ML-r2SCAN+rVV10 predicts that monoclinic Cu2TiS3 (P21/m) has a m_h* of 0.94 m₀.